Surrogate-model predictions

With ML-HSE06, we obtain for In on Hf's site next to W on Hf's site in Hf0.5Zr0.5O2 in hafnia's polar orthorhombic form, with Hf and Zr in alternate (001) planes a complex binding energy with E_F at the host's own trapped hole's level of 0.06 eV. With estimated HSE06, we obtain for a complex of substitutional As on the O sublattice and substitutional Ta on the Hf sublattice in monoclinic HfO2 (remark: shallow levels aren't counted) a transition level for +4/+3 relative to the VBM of 1.83 eV.